Approximate values: calculated results with some random noise added.

This section concerns the arsenic impurity in a cavity of the amorphous Ti<sub>0.50</sub>Si<sub>0.50</sub> overlayer at its contact with the silicon substrate (site 3, neighbouring 2 Ti and 6 Si, sample 6), whose segregation energy E<sub>seg</sub> from the bulk in approximate r2SCAN (VASP, relaxed, k points: 4) is about 0.5 eV.
For the work of separation with slabs frozen at the interface geometry of crystalline AlTc on HfO<sub>2</sub> (remark: a learned potential made the glass), approximate r2SCAN yields about 2.06 J m⁻².
Approximate r2SCAN+rVV10 with HSE06 band edges predicts the Φ<sub>Bn</sub> for monolayer HfSe2 on TiSe2 (remark: this method failed a lab check: a barrier's change between two contacts, against spectra) to be about 0.6 eV.
As for a vertical SrFI/BiTeCl heterostructure of monolayers, the conduction band offset ΔE<sub>c</sub> (positive if lower in BiTeCl) with approximate r2SCAN+rVV10 with HSE06 band edges comes out at 3.9 eV.
For Al on Ga's site next to Ti on Ga's site in β-Ga2O3 (C2/m), the pairing energy (neutral pair from neutral constituents, positive = bound) expected from approximate HSE06 is 0.3 eV.
Within approximate HSE06 + SOC, the valence band offset ΔE<sub>v</sub> (positive if lower in Zn<sub>0.875</sub>Cd<sub>0.125</sub>Se<sub>0.9375</sub>Te<sub>0.0625</sub>) for the ZnS<sub>0.1875</sub>Se<sub>0.8125</sub>/Zn<sub>0.875</sub>Cd<sub>0.125</sub>Se<sub>0.9375</sub>Te<sub>0.0625</sub> heterojunction, pseudomorphic on GaAs(110) comes to -0.3 eV.
The approximate r2SCAN prediction for the upper bound on the 3D migration barrier of N migration by the vacancy mechanism in BeO (P63mc, wurtzite, on O's site, paired with a vacancy of O, charge +1) is about 2.5 eV.
What does approximate HSE06 + SOC give for the valence band offset ΔE<sub>v</sub> (positive if lower in CdTe) of the Hg<sub>0.3125</sub>Cd<sub>0.6875</sub>Te/CdTe heterojunction, pseudomorphic on CdTe(001)? 0.17 eV.
In the approximate HSE06 description of a substitutional carbon impurity at the oxygen site neighboring a substitutional strontium impurity at the hafnium site in ordered Hf<sub>0.5</sub>Zr<sub>0.5</sub>O<sub>2</sub> (Pc, modeled as an ordered alloy) (remark: C_O–Sr_Hf(+4) may not be converged; the host may rearrange around C_O–Sr_Hf(+2)), the trap depth E<sub>c</sub> − E<sub>t</sub> (+2/+4) is about 2.75 eV.
The short answer is that the approximate r2SCAN+rVV10 with HSE06 band edges conduction band offset ΔE<sub>c</sub> (positive if lower in BaTiO<sub>3</sub>) for monoclinic Ba<sub>2</sub>ZnO<sub>3</sub>(001) on tetragonal BaTiO<sub>3</sub>(100) is about 0.39 eV.
Within approximate r2SCAN, the pairing energy (La<sub>Hf</sub><sup>0</sup> + Si<sub>Hf</sub><sup>+1</sup> -> (La<sub>Hf</sub>–Si<sub>Hf</sub>)<sup>+1</sup>, positive = bound) for a substitutional lanthanum impurity at the hafnium site neighboring a substitutional silicon impurity at the hafnium site in ferroelectric orthorhombic hafnia (remark: the host may rearrange around La_Hf–Si_Hf(+1)) comes to 0.8 eV.
Within approximate r2SCAN, the trap level E<sub>t</sub> − E<sub>v</sub> (+1/+3) for a substitutional sodium impurity at the zinc site neighboring a substitutional sulfur impurity at the oxygen site in wurtzite zinc(II) oxide comes to -0.1 eV.
The approximate r2SCAN value of the pairing energy (Ca<sub>Ga</sub><sup>0</sup> + Ge<sub>Ga</sub><sup>+1</sup> -> (Ca<sub>Ga</sub>–Ge<sub>Ga</sub>)<sup>+1</sup>, positive = bound) for a substitutional calcium impurity at the gallium site neighboring a substitutional germanium impurity at the gallium site in monoclinic gallium(III) oxide is 0.8 eV.
